Values estimated by a neural network for possibly hypothetical materials (not simulated directly)

Calculations on TiNi₂Ge in Fm-3m, No. 225 with ML-r2SCAN meta-GGA yield a percentage of solar radiation absorbed by an opaque slab of 49.5 %.
With ML-r2SCAN meta-GGA, we obtain for Pd₇Sb₂Zn₂ in Imm2, No. 44 a percentage of solar radiation absorbed by an opaque slab of 37.6 %.
With ML-r2SCAN meta-GGA, we obtain for Au₂₈In₂₅Sc₁₄Sr in P-3m1, No. 164 a percentage of solar radiation absorbed by an opaque slab of 36.1 %.
Calculations on Nb₈PtSe₂₀ in P-43m, No. 215 with ML-r2SCAN meta-GGA yield a percentage of solar radiation absorbed by an opaque slab of 63.2 %.